| Formula | Space group | Method | Predicted bandgap volume deformation potential α$_V$ [eV] |
|---|---|---|---|
| Cs2 H4 N2 O2 Ti1 | P2$_1$/c, no. 14 | ML-r²SCAN | -2.60 |